formula	symmetry	system	method	remark	result
a-(SrO)0.52(ZrO2)0.38(HfO2)0.1	-	-	ML-r²SCAN+rVV10	a learned potential made the glass	formation energy -3.47 eV/atom
SrZrO3/NaTaO3 on KTaO3(001)	-	-	an ML model of a dielectric-dependent hybrid + SOC	this method failed a lab check	hole barrier from the first layer into the second -0.31 eV
MnZn2P2	P-4m2	Zn migration by the interstitial mechanism, charge: 3, path: the easiest	ML-r²SCAN+rVV10 on a learned potential's paths	-	migration barrier 0.36 eV
FeNpO4	Cmcm	at 300 K	ML-r²SCAN+U	-	isotopically pure lattice thermal conductivity 7.8 W/(m K)
amorphous Ge13As3Te43Se41	-	-	ML-r²SCAN with HSE06's shift	a learned potential made the glass; this method failed a lab check	predicted Tauc gap 0.93 eV
Nb2SrO6	Pm-3	-	ML-r²SCAN+rVV10	-	predicted band gap 2.17 eV
Ir	Fm-3m	titanium dissolved at low concentration	ML-DFT (r2SCAN)	-	heat of solution from its element -2.86 eV
MgNa2Po2	Ibam	-	ML-r²SCAN+rVV10	-	hole mass 0.99 m_e
ThFeCoSi2	I-4m2	neutral Co vacancy, Co-rich	ML-DFT (r2SCAN)	-	formation energy 1.63 eV
a-SiO2/a-HfO2 heterostructure with a ternary oxide interlayer of 50 cation% Sc and 50 cation% V	-	-	ML-DFT (r2SCAN)	a learned potential made the glass; this method failed a lab check; the HfO2 is largely crystalline	threshold shift -0.157 V
BeAl2SnN4	Pc	(010) surface, from the bulk band edges	ML-DFT (r2SCAN)	-	ionization potential 5.83 eV
PtZnSr3O6	R-3c	-	ML-DFT (r2SCAN)	-	mean linear thermal expansion at 300 K 12.8 ppm/K
RhFe4	I4/m	neutral Fe vacancy, Fe-rich regime	ML-DFT (r2SCAN)	-	formation energy 1.92 eV
Zn3Sb2P4	Cmc21	-	ML-r²SCAN+rVV10	-	bulk modulus 63 GPa
Bi	R-3m	dilute Cu solute	ML-r²SCAN+rVV10	-	heat of solution from its element 1.65 eV
BaSiTeO6	P312	-	ML-DFT (r2SCAN)	-	hole mass 5.6 m_e
Ti2AlLiO6	R3	neutral O vacancy, O-rich regime	ML-DFT (r2SCAN)	-	formation energy 6.18 eV
interface between Zr2Rh and CdSe(000-1)	-	-	ML-DFT (r2SCAN)	-	interface energy -0.64 J/m²
interface between CuGa2 and Si(110)	-	-	ML-r²SCAN with HSE06 band edges	this method failed a lab check	electron barrier 0.69 eV
NiGeAs(001) surface	P4/nmm	-	ML-DFT (r2SCAN)	-	work function 4.97 eV
amorphous Si44Ti24Co18Nb14	-	-	ML-DFT (r2SCAN)	a learned potential made the glass	formation energy -0.45 eV/atom
Mo2N(001) covered by NiAl(110)	-	-	ML-r²SCAN+rVV10	this method failed a lab check	work of separation 3.04 J/m²
ScBiTe3	R3m	substitutional F on the Te site, growth conditions most conducive to defect formation	ML-r²SCAN+rVV10 with HSE06 band edges	further charges may be stable	formation energy with Fermi level in mid gap 1.50 eV
Mn3Mg2S8	P63mc	-	ML-r²SCAN+U	-	shear modulus 26.5 GPa